Task: estimate the ML-r2SCAN meta-GGA result for Li14FeCu21Pd13 in P6_3/mmc.
Answer: compression modulus 108 GPa

Task: estimate the ML-r2SCAN+rVV10 result for C10H12N4O2SMg in P-1.
Answer: effective hole mass 8 m_e

Q: What does ML-r2SCAN+rVV10 give for Cu49Sb51 glass (remark: a learned potential made the glass)?
A: The material density is 7.0 g cm⁻³.

Q: What does ML-r2SCAN and HSE06 give for AuVO4 in P-1?
A: The electronic dielectric constant is 4.7.

Task: estimate the ML-r2SCAN+rVV10 result for MnTiTe4 in P2/m.
Answer: compression modulus 30 GPa

Q: What does ML-HSE06 hybrid DFT give for SrZrSi2O7 in C2?
A: The electronic dielectric constant is 3.0.

Task: estimate the ML-RPBE result for Ca9Hf3MnCr3B28 (001) in I4/mmm.
Answer: RPBE adsorption energy of OH -1.8 eV

Task: estimate the ML-RPBE result for TcAl6 (011) in Immm.
Answer: RPBE adsorption energy of OOH 2.2 eV

Task: estimate the ML-r2SCAN meta-GGA result for MnTi5N6 in C2/m.
Answer: ρ(300 K) 48 micro-ohm cm

Task: estimate the ML-r2SCAN with hybrid band edges result for a P0.8Be0.2O2.2 gate dielectric on GaN (remark: a learned potential made the glass; this method failed a lab check).
Answer: electron barrier from GaN into P0.8Be0.2O2.2 4.8 eV

Q: What does ML-r2SCAN with HSE06 band edges give for a Se-site vacancy (V_Se) in silver aluminum selenide (AgAlSe2) in I-42d (remark: further charges may be stable)?
A: The E(−1/0) - E_VBM is 1.9 eV.

Q: What does ML-r2SCAN meta-GGA give for LaNi2P2 (103) in I4/mmm?
A: The r2SCAN-calculated sulfur adsorption energy ΔE_S is -1.5 eV.